Machine-learning estimates:

ML-r2SCAN run on TiZn2 contact on silicon (100) finished: γ_int = 0.58 J/m²
ML-r2SCAN run on tantalum diboride contact on gallium nitride (000-1) finished: γ_int = 0.08 J/m²
ML-r2SCAN run on cobalt distannide contact on aluminum nitride (0001) finished: γ_int = 1.81 J/m²
ML-r2SCAN run on NbRh3 contact on indium phosphide (100) finished: γ_int = 0.07 J/m²
ML-r2SCAN run on YPt3 contact on AlGaSb2 (110) finished: γ_int = -0.09 J/m²
ML-r2SCAN run on Ti2N on BP(110) finished: γ_int = 1.48 J/m²
ML-r2SCAN run on hafnium dihydride contact on InAlP2 (001) finished: γ_int = 0.48 J/m²
ML-r2SCAN run on Nb2Se3 contact on 3C-SiC (100) finished: γ_int = 1.84 J/m²
ML-r2SCAN run on ZrOs on ZnO(000-1) finished: γ_int = -1.55 J/m²
ML-r2SCAN run on titanium silicon carbide contact on indium phosphide (110) finished: γ_int = -0.86 J/m²
ML-r2SCAN run on CuS2 on ZnO(0001) finished: γ_int = 0.86 J/m²
ML-r2SCAN run on Mo3Ge contact on gallium nitride (000-1) finished: γ_int = 1.75 J/m²
ML-r2SCAN run on vanadium aluminum carbide contact on cadmium telluride (001) finished: γ_int = 0.71 J/m²
ML-r2SCAN run on V3Pd contact on silicon (100) finished: γ_int = 0.23 J/m²
ML-r2SCAN run on YRh5 contact on β-Ga2O3 (100) finished: γ_int = -0.57 J/m²
ML-r2SCAN run on trinickel boride contact on 3C-SiC (100) finished: γ_int = 1.43 J/m²
ML-r2SCAN run on cobalt monosilicide contact on indium arsenide (110) finished: γ_int = 1.72 J/m²
ML-r2SCAN run on PdCu on InGaP2(110) finished: γ_int = -0.18 J/m²
ML-r2SCAN run on ScSn2 contact on silicon (100), with segregated In finished: γ_int = 0.64 J/m²
ML-r2SCAN run on CaAu5 on AlGaN2(000-1) finished: γ_int = 1.12 J/m²
ML-r2SCAN run on TaIr contact on Cd2SeTe (110) finished: γ_int = 1.25 J/m²
ML-r2SCAN run on Sc2Pt contact on silicon (110), with segregated Se finished: γ_int = -0.31 J/m²
ML-r2SCAN run on Ni3Sn4 on AlGaSb2(110) finished: γ_int = 0.69 J/m²
ML-r2SCAN run on Zr5Pb3 on InGaP2(001) finished: γ_int = -0.80 J/m²